Properties predicted by machine learning for known or invented materials:

ML-r2SCAN+U run on La2CrInO6 (P2_1/c), 300 K finished: lattice thermal conductivity (c) = 4.9 W/(m K)
ML-r2SCAN+U run on Cs2NaCoF6 (I-4m2), at 300 K finished: lattice thermal conductivity (c) = 1.25 W/(m K)
ML-r2SCAN+U run on K3Nd3Al3VO13 (P21), at 300 K finished: lattice thermal conductivity (c) = 1.67 W/(m K)
ML-r2SCAN+rVV10 run on Cs3BAs2 (C2/c), at 300 K finished: lattice thermal conductivity (c) = 0.42 W/(m K)
ML-r2SCAN+rVV10 run on LiHgInTe3 (Cmmm), 300 K finished: lattice thermal conductivity (c) = 0.69 W/(m K)
ML-r2SCAN meta-GGA run on Sc2S3 (Pnma), 300 K finished: lattice thermal conductivity (c) = 3.40 W/(m K)
ML-r2SCAN+rVV10 run on NiBi2O4 (C2/m), at 300 K finished: lattice thermal conductivity (c) = 2.34 W/(m K)
ML-r2SCAN meta-GGA run on HoFe2O4I (Pna2_1), 300 K finished: lattice thermal conductivity (c) = 1.48 W/(m K)
ML-r2SCAN meta-GGA run on Ag3Ga2AlS6 (I-4), 300 K finished: lattice thermal conductivity (c) = 0.77 W/(m K)
ML-r2SCAN meta-GGA run on MnP2O6 (Pmna), at 300 K finished: lattice thermal conductivity (c) = 2.86 W/(m K)
ML-r2SCAN meta-GGA run on InGaTiO5 (Pnma), at 300 K finished: lattice thermal conductivity (c) = 5.0 W/(m K)
ML-r2SCAN meta-GGA run on Mg3V2ZnIn2O12 (I-42m), 300 K finished: lattice thermal conductivity (c) = 3.00 W/(m K)
ML-r2SCAN+rVV10 run on HfMg16Sn7Ge8As32 (P1), 300 K finished: lattice thermal conductivity (c) = 7.4 W/(m K)
ML-r2SCAN meta-GGA run on Ba2CaSr2MgO6 (P-1), 300 K finished: lattice thermal conductivity (c) = 2.14 W/(m K)
ML-r2SCAN+rVV10 run on RaClF (Cc), at 300 K finished: lattice thermal conductivity (c) = 2.12 W/(m K)
ML-r2SCAN meta-GGA run on Ba3Si6O9N4 (P3), 300 K finished: lattice thermal conductivity (c) = 2.79 W/(m K)
ML-r2SCAN+U run on Cs2NaSnF6 (C2/m), at 300 K finished: lattice thermal conductivity (c) = 0.75 W/(m K)
ML-r2SCAN+U run on Na2Ca3PuO6 (C2/m), at 300 K finished: lattice thermal conductivity (c) = 4.2 W/(m K)
ML-r2SCAN+rVV10 run on Pd2GeO6 (C2/m), at 300 K finished: lattice thermal conductivity (c) = 44 W/(m K)
ML-r2SCAN+rVV10 run on Ag2HgSiS4 (Cmm2), 300 K finished: lattice thermal conductivity (c) = 0.39 W/(m K)
ML-r2SCAN+rVV10 run on orthorhombic antiperovskite Sr3SiO, 300 K finished: lattice thermal conductivity (c) = 2.32 W/(m K)
ML-r2SCAN meta-GGA run on LaSF (P6_3/mmc), 300 K finished: lattice thermal conductivity (c) = 4.6 W/(m K)
ML-r2SCAN meta-GGA run on P2SO4 (Fddd), at 300 K finished: lattice thermal conductivity (c) = 2.61 W/(m K)
ML-r2SCAN meta-GGA run on YSbO4 (P2_1/c), 300 K finished: lattice thermal conductivity (c) = 7.0 W/(m K)